Machine-learning estimates, not calculations

Within ML-predicted HSE06, the O self-interstitial complexed with Fe in an interstitial position (O_{i}–Fe_{i}) in monoclinic HfO2 is found to have a binding energy (positive if they attract) (Fermi level at mid-gap) of 1.17 eV.
Within ML-predicted HSE06, Na in an interstitial position complexed with C on the Si site (Na_{i}–C_{Si}) in 4H-SiC (No. 186) is found to have a binding energy (positive if they attract) (C_Si(0) + Na_i(+1) + 2 e⁻ → C_Si–Na_i(-1)) of 0.67 eV.